Estimates for ideal, clean interfaces

crystal, functional, remark, work of separation (WoS) [J/m^2]
Fm-3m Al(100) on I4/mmm Ca4As2O(101), estimated r²SCAN+rVV10, this method failed a lab check: work of separation, 1.01
film of LiGa(110) on BaZrN2(001), estimated r²SCAN+rVV10, this method failed a lab check: work of separation, 0.93